Estimates, from a fitted model

Columns: ML-estimated energy gap [eV]; ML-estimated thermal conductivity [W/(m K)]; ML-estimated melting point [K]
LaBiTeSeS | 0.24, 0.65, 1321
InTl0.02Ag0.98O2 | 2.5, 6.3, 1643
Se0.8Te0.2 | 1.4, 1.2, 566
MnSb2MoO7 | 2.3, 1.7, 1065
CsRb(AsSe4)2 | 1.9, 0.59, 707
Cu2ZnSn0.06Ge0.94S4 | 2.1, 3.4, 1301
KSn2BiO6 | 3.1, 2.8, 1554
GeS1.4Se0.6 | 2.7, 3.2, 877
K2Pr2Be3Tl2Te8 | 1.5, 0.69, 1194
Cd3MoN4 | 1.9, 9, 1496
AgV2I3O13 | 2.0, 1.1, 767
K2Hg3S8Si2 | 2.9, 0.60, 920
Li2C0.96Si0.04O3 | 7.4, 2.7, 990
InSiS | 1.7, 7.1, 1099
Tb0.02Bi0.98VO4 | 2.6, 1.9, 1225
Ba2TbTaO6 | 4.4, 2.8, 2845